amorphous ZrO2 with a crystalline Bi3Au overlayer; ML-DFT (r2SCAN) (remark: a learned potential made the glass); unrelaxed work of separation: 0.29 J/m²
amorphous ZrO2 with a Tl3Rh overlayer, interfacial oxygen 7 nm⁻²; ML-DFT (r2SCAN) (remark: a learned potential made the glass); unrelaxed work of separation: 2.27 J/m²
HfAu on amorphous SiO2; ML-DFT (r2SCAN) (remark: a learned potential made the glass); unrelaxed work of separation: 1.44 J/m²
amorphous ZrO2 with a CoSn overlayer; ML-DFT (r2SCAN) (remark: a learned potential made the glass); unrelaxed work of separation: 0.40 J/m²
Be3Pt on amorphous SiO2; ML-DFT (r2SCAN) (remark: a learned potential made the glass); unrelaxed work of separation: 2.13 J/m²
amorphous ZrO2 with a Ru3Pd overlayer, interfacial oxygen 4.5 nm⁻²; ML-DFT (r2SCAN) (remark: a learned potential made the glass); unrelaxed work of separation: 2.23 J/m²
amorphous ZrO2 with a crystalline Pt3W overlayer, interfacial oxygen 4.5 nm⁻²; ML-DFT (r2SCAN) (remark: a learned potential made the glass); unrelaxed work of separation: 2.87 J/m²
amorphous ZrO2 with an Y3Cd overlayer; ML-DFT (r2SCAN) (remark: a learned potential made the glass); unrelaxed work of separation: 4.38 J/m²
amorphous Al2O3 with a Mg3Au overlayer; ML-DFT (r2SCAN) (remark: a learned potential made the glass); unrelaxed work of separation: 1.69 J/m²
amorphous HfO2 with an Os3Re overlayer; ML-DFT (r2SCAN) (remark: a learned potential made the glass); unrelaxed work of separation: 2.28 J/m²
crystalline W3Ru on amorphous Al2O3 with 4.5 O/nm² between them; ML-DFT (r2SCAN) (remark: a learned potential made the glass); unrelaxed work of separation: 2.14 J/m²
amorphous Al2O3 with a SbTi overlayer, interfacial oxygen 4.5 nm⁻²; ML-DFT (r2SCAN) (remark: a learned potential made the glass); unrelaxed work of separation: 2.20 J/m²